Machine-learning estimates for real and hypothetical materials (not calculations).

CdS/Hg0.125Zn0.5Mg0.375Se on ZnSe0.4375Te0.5625(001)
functional: ML-HSE06 with spin–orbit coupling
remark: this method failed a lab check
conduction band offset (Hg0.125Zn0.5Mg0.375Se relative to CdS): 0.47 eV

AlP0.8125As0.1875/GaP0.5625As0.4375 heterojunction, coherently strained to (001)-oriented GaAs
functional: ML-HSE06 with spin–orbit coupling
remark: this method failed a lab check
conduction band offset (GaAs0.4375P0.5625 relative to AlAs0.1875P0.8125): 0.52 eV